Surrogate-model predictions

At the surrogate HSE06 level, the nearest-neighbour configuration of one Mo atom in place of a host Zn atom and the O vacancy in wurtzite ZnO shows a defect-pair binding energy for Mo_Zn(+1) + v_O(+2) → Mo_Zn–v_O(+3) of -0.4 eV.

According to ML-HSE06, the O_N-Mn_i pair in beta-Si3N4 (remark: shallow levels aren't counted) has a transition level above valence band (-1/-2) of 4.71 eV.

At the ML-HSE06 hybrid DFT level, a Br dopant on an O site next to interstitial vanadium in alpha-quartz SiO2 shows a binding energy (positive if they attract) (Br_O(+1) + vanadium_i(+2) → Br_O–vanadium_i(+3)) of -1.4 eV.

According to ML-estimated HSE06, a missing O atom next to an extra, interstitial K atom in bixbyite Sc2O3 (remark: shallow levels aren't counted) has a (+2/+1) level measured from the valence band maximum of 3.56 eV.

At the ML-predicted DFT-HSE06 level, a germanium dopant on a silicon site complexed with a vanadium interstitial defect in 4H-SiC (space group P6_3mc, #186) shows a binding energy (positive if they attract) (Fermi level at the conduction band's bottom) of 0 eV.

At the ML-predicted HSE06 level, As on Ge's site next to B on Ge's site in rutile GeO2 shows a complex binding energy for total charge +1 of 0.23 eV.

According to estimated HSE06, substitutional scandium on the strontium sublattice beside sulfur in place of one oxygen atom in tetragonal SrTiO3 has an energy gain upon S_O(+6) + Sc_Sr(+1) + h⁺ → S_O–Sc_Sr(+8) of 0.37 eV.

At the ML-HSE06 level, indium at a hafnium site next to lithium at a hafnium site in monoclinic HfO2 (space group P21/c) (remark: shallow levels aren't counted) shows a transition level above valence band (-2/-4) of 2.13 eV.

At the estimated HSE06 level, a complex of substitutional Fe on the Ga site and one As atom in place of a host O atom at nearest-neighbour separation in monoclinic Ga2O3 (remark: shallow levels aren't counted) shows a +3/+2 level relative to the VBM of 1.62 eV.

According to ML-estimated HSE06, magnesium replacing an aluminum atom next to niobium in place of one aluminum atom in wurtzite AlN has a binding energy (positive if they attract) (Mg_Al(-1) + Nb_Al(+2) → Mg_Al–Nb_Al(+1)) of 1.13 eV.

At the ML-estimated HSE06 level, the 1NN complex of Si substituting for C with Pt on the C sublattice in cubic diamond (C) shows a binding energy (positive if they attract) (Pt_C(+2) + Si_C(0) → Pt_C–Si_C(+2)) of 0.16 eV.

At the ML-predicted HSE06 level, the I_O-Li_i pair in monoclinic ZrO2 shows a complex binding energy, I_O(+1) + Li_i(+1) → I_O–Li_i(+2) of 0.09 eV.

According to ML-predicted HSE06, the Zr_Mo-Na_i complex in molybdenite (MoS2) (space group P63/mmc) has a neutral-state association energy of 2.25 eV.

At the ML-estimated HSE06 level, the Lu_Hf-Ti_Hf pair in zircon-type HfSiO4 (remark: shallow levels aren't counted) shows a ε(-1/-2) referenced to the valence band edge of 4.16 eV.

According to ML-estimated HSE06, the Ag_Ge-Te_Ge complex in diamond-cubic Ge (remark: shallow levels aren't counted) has a 0/-1 thermodynamic level (from VBM) of 0.74 eV.

At the surrogate HSE06 level, Fe at an Y site next to Ge at an Y site in bixbyite Y2O3 shows a pair binding energy (Fe_Y(-1) + Ge_Y(-1) → Fe_Y–Ge_Y(-2)) of 0.23 eV.

According to ML-predicted HSE06, S substituting for N next to a Cu interstitial in wurtzite GaN has a stabilization energy of the pair in S_N(+1) + Cu_i(+1) → S_N–Cu_i(+2) of -0.35 eV.

At the ML-predicted HSE06 level, substitutional La on the In site directly beside Ca substituting for In in zinc-blende InP shows a neutral complex dissociation energy of -0.04 eV.

At the surrogate HSE06 level, the first-neighbour pair formed by interstitial Cr and C at an interstitial site in silicon (remark: shallow levels aren't counted) shows a ε(+1/0) referenced to the valence band edge of 0.25 eV.

According to ML-predicted HSE06, mobile interstitial B in the +1 charge state in LaAlO3 (rhombohedral) has a rate-limiting migration barrier of 1.74 eV.

At the surrogate HSE06 level, the La_Zr substitutional defect next to the Mn-on-Zr substitution in Hf0.5Zr0.5O2 in hafnia's polar orthorhombic form, with Hf and Zr in alternate (001) planes (remark: shallow levels aren't counted) shows a thermodynamic -1/-2 level above the valence band of 2.1 eV.

According to ML-estimated HSE06, a single Al atom replacing B directly beside F occupying one N site in bulk hexagonal BN (remark: shallow levels aren't counted) has a ε(+1/0) referenced to the valence band edge of 2.59 eV.

At the ML-predicted r2SCAN level, Fe migration by the interstitial mechanism in Cu2O (space group Pn-3m) (cuprite, charge +2) shows a migration energy of 0.54 eV.

At the ML-HSE06 level, substitutional Nb on the Al site as a nearest neighbour of an extra Fe atom between lattice sites in alpha-Al2O3 shows a binding energy (positive if they attract) (between neutral defects) of 1.01 eV.